Estimated by a model fitted to DFT

formula & theory & remark & work of separation per unit area [J/m2] \\
\hline
Ba$_2$PCl (10$\bar{1}$4) [R$\bar{3}$m]/AuBr (001) [P4$_2$/ncm] & ML-predicted r2SCAN+rVV10 & - & 0.43 \\
Pm-3m LaMg(111) on R-3m KPrTe2(0001) & ML-predicted r2SCAN+rVV10 & this method failed a lab check: work of separation & 0.55 \\
P63/mmc TiSe(10-10) on Pnma NiSi(001) & ML-predicted r2SCAN+rVV10 & - & 1.66 \\
LaPb$_3$ (100) [Pm$\bar{3}$m]/BaS (100) [Fm$\bar{3}$m] & ML-predicted r2SCAN+rVV10 & this method failed a lab check: work of separation & 0.59 \\
Na$_2$Te (111) [Fm$\bar{3}$m]/GaN (110) [F$\bar{4}$3m] & ML-predicted r2SCAN+rVV10 & - & 0.9 \\
Bi$_2$O$_2$Se (101) [I4/mmm]/LuNbO$_4$ (010) [C2/c] & ML-predicted r2SCAN+rVV10 & - & 0.37 \\
Cmcm HfGe2(010) on F-43m ScNiSb(100) & ML-predicted r2SCAN+rVV10 & this method failed a lab check: work of separation & 2.44 \\
Fd-3m ZnAl2O4(110) on F-43m ZnSe(110) & ML-predicted r2SCAN+rVV10 & - & 1.02 \\